Learned estimates of DFT results

When strontium platinum antimonide (Sr₃PtSb₄) in Immm is calculated with ML-r2SCAN+rVV10, the modulus of elasticity in shear is 22 GPa.
We ran ML-r2SCAN+rVV10 on cesium sodium aluminum arsenide (Cs₂NaAlAs₂) in Ibam and found that its modulus of elasticity in shear is 14 GPa.